Surrogate-model predictions

formula; space group; system; method; result
tetragonal ZrO2; -; Al(Zr) diffusing via V(Zr) in charge state -5; ML-estimated HSE06; migration enthalpy 2.89 eV
wurtzite AlN; -; As in place of one N atom paired with a Na interstitial; surrogate HSE06; equilibrium binding energy at mid-gap 0.22 eV
zinc-blende ZnTe; -; substitutional Lu on the Zn site and an extra Fe atom between lattice sites on neighbouring sites; estimated HSE06; binding energy (positive if they attract) (Lu_Zn(-1) + Fe_i(0) → Lu_Zn–Fe_i(-1)) 0.3 eV
HfZrO4; Pc; 1NN complex of the Ca_Hf substitutional defect with the Ti_Hf substitutional defect, an ordered alloy; ML-predicted HSE06; binding energy for E_F pinned at the host's own trapped hole's level 0.43 eV